Machine-learning estimates, not calculations

We ran ML-estimated HSE06 on a Mg_{Ti}-As_{O} pair in rutile titanium dioxide in No. 136 and found that its Eb (isolated defects minus complex) for As_{O}^+7 + Mg_{Ti}^-2 -> (As_{O}-Mg_{Ti})^+5 is 1.39 eV. When a Si_{i}-N_{i} pair in diamond cubic silicon in No. 227 is calculated with estimated HSE06, the Eb (isolated defects minus complex) for N_{i}^0 + Si_{i}^+1 -> (N_{i}-Si_{i})^+1 is 3.5 eV.